Surrogate-model predictions

ML-predicted r2SCAN+rVV10 predicts that F-43m ScPdSb(110) on R-3m RbLaS2(10-14) has an ideal work of separation of 0.85 J m-2.
ML-predicted r2SCAN+rVV10 gives monoclinic Nb₂O₅(100)/rhombohedral Al₆Ge₅(10-11) an ideal work of separation of 1.52 J m-2.
ML-predicted r2SCAN+rVV10 gives P-6m2 ZrTe(10-11) on P63/mmc CuS(0001) an ideal work of separation of 2.49 J m-2.
ML-predicted r2SCAN+rVV10 predicts that orthorhombic ZrSi(001)/tetragonal MoO₂(101) has an ideal work of separation of 3.01 J m-2.
ML-predicted r2SCAN+rVV10 predicts that R-3m KLaS2(10-11) on P-3m1 MgI2(0001) has an ideal work of separation of 0.2 J m-2.
ML-predicted r2SCAN+rVV10 gives C2/m CuAl(11-2) on P4/nmm SrHCl(001) (remark: this method failed a lab check: work of separation) an ideal work of separation of 0.38 J m-2.
ML-predicted r2SCAN+rVV10 predicts that tetragonal Hf₂Ge(112)/trigonal SiO₂(10-10) (remark: this method failed a lab check: work of separation) has an ideal work of separation of 3.39 J m-2.
ML-predicted r2SCAN+rVV10 gives fcc Au(100)/zinc-blende BeTe(110) (remark: this method failed a lab check: work of separation) an ideal work of separation of 1.02 J m-2.